Within ML-r2SCAN+rVV10 with HSE06 band edges, a Co(0001) (P63/mmc) contact on Cu2CdGeS4(010) (Pmn21) (remark: this method failed a lab check) is found to have an n-type barrier height of 0.61 eV.